Q: What does ML-r²SCAN+rVV10 give for InTcBa₂ (space group R3m, no. 160)?
A: The plasma frequency is 1.9 eV.

Q: What does ML-r2SCAN meta-GGA give for VPt₂Sr₂ (space group Fdd2, no. 43)?
A: The plasma frequency is 1.8 eV.

Q: What does ML-r2SCAN meta-GGA give for Ni₃SrGe₂ (space group P6₃/mmc, no. 194)?
A: The plasma frequency is 4.9 eV.

Task: estimate the ML-r2SCAN meta-GGA result for Au2Pt2Bi (space group C2/c).
Answer: plasma frequency 4.2 eV

Q: What does ML-r2SCAN meta-GGA give for Pd₂Ir₂AlLa (space group C2/m, no. 12)?
A: The plasma frequency is 3.4 eV.

Task: estimate the ML-r2SCAN meta-GGA result for SnIn₄Ba₂Sb₃ (space group P4̄m2, no. 115).
Answer: plasma frequency 4.4 eV

Task: estimate the ML-r2SCAN meta-GGA result for Na2Ti5B12 (space group R-3m).
Answer: plasma frequency 2.9 eV

Task: estimate the ML-r2SCAN meta-GGA result for chrome carbide (Cr₃C₂) (space group C2/m, no. 12).
Answer: plasma energy ħω_p (r2SCAN) 2.1 eV

Task: estimate the ML-r2SCAN meta-GGA result for Ga₄VTi₃ (space group Pmma, no. 51).
Answer: plasma frequency 2.9 eV

Q: What does ML-r²SCAN+rVV10, from the Fermi surface give for BiSn₂Ga (space group Pmmn, no. 59)?
A: The average plasma frequency ωp is 7.5 eV.

Task: estimate the ML-r2SCAN meta-GGA result for Ru₆Nb₃Ta₄ (space group R3̄m, no. 166).
Answer: plasma frequency 3.4 eV

Q: What does ML-r2SCAN meta-GGA give for AlIn₅Ca₆ (space group Immm, no. 71)?
A: The plasma frequency is 5.7 eV.

Q: What does ML-r²SCAN, from the Fermi surface give for Al₃Pd₄Ta (space group I4/mmm, no. 139)?
A: The average plasma frequency ωp is 4.3 eV.

Task: estimate the ML-r2SCAN meta-GGA result for AlBe₂Os₂Si (space group C2, no. 5).
Answer: plasma frequency 3.7 eV

Q: What does ML-r²SCAN+rVV10 give for CrBa₂P (space group I4̄2d, no. 122)?
A: The plasma frequency is 1.3 eV.

Q: What does ML-r2SCAN meta-GGA give for Al₈Ti₇HfCa₈ (space group P6₃mc, no. 186)?
A: The plasma frequency is 1.2 eV.

Q: What does ML-r2SCAN meta-GGA give for V₅Nb₅Si₆ (space group Amm2, no. 38)?
A: The plasma frequency is 2.0 eV.

Task: estimate the ML-r2SCAN meta-GGA result for PtSrSi (space group P2₁3, no. 198).
Answer: plasma frequency 2.8 eV

Task: estimate the ML-r2SCAN meta-GGA result for InMoTi₂Sc₂ (space group P4/mmm, no. 123).
Answer: plasma frequency 2.9 eV

Q: What does ML-r2SCAN meta-GGA give for Pb₃₉Ga₆Al₂Ti₄Y₁₅ (space group R3̄m, no. 166)?
A: The plasma frequency is 2.6 eV.

Task: estimate the ML-r2SCAN meta-GGA result for Ag₂Mg (space group Cmcm, no. 63).
Answer: plasma frequency 8.0 eV

Q: What does ML-r2SCAN meta-GGA give for Sn₂Mg₄La (space group P4₂/mnm, no. 136)?
A: The plasma frequency is 3.1 eV.

Task: estimate the ML-r2SCAN meta-GGA result for NdGeSi (space group P4/nmm, no. 129).
Answer: plasma frequency 5.1 eV

Task: estimate the ML-r2SCAN meta-GGA result for Cu2Au3Al (space group P4/mmm).
Answer: plasma frequency 7.8 eV

Q: What does ML-r2SCAN meta-GGA give for In₆PdY₂ (space group P3̄m1, no. 164)?
A: The plasma frequency is 4.2 eV.

Q: What does ML-r2SCAN meta-GGA give for BePdMn (space group P4/mmm, no. 123)?
A: The plasma frequency is 4.5 eV.

Q: What does ML-r2SCAN meta-GGA give for Zr4Cd2N (space group Fd-3m)?
A: The plasma energy ħω_p (r2SCAN) is 1.8 eV.

Q: What does ML-r2SCAN meta-GGA give for Zn₆RhFe (space group P6̄m2, no. 187)?
A: The plasma frequency is 4.1 eV.

Q: What does ML-r2SCAN meta-GGA give for BiCa₆O₈ (space group Fm3̄m, no. 225)?
A: The plasma frequency is 1.3 eV.

Q: What does ML-r2SCAN meta-GGA give for Mo2URh6 (space group R3m)?
A: The plasma frequency is 3.4 eV.

Task: estimate the ML-r2SCAN meta-GGA result for AlSc₂B₂ (space group P6̄m2, no. 187).
Answer: plasma energy ħω_p (r2SCAN) 4.6 eV

Task: estimate the ML-r2SCAN meta-GGA result for Ir₄AgNi₃₁NbCa₅ (space group Cm, no. 8).
Answer: plasma frequency 2.4 eV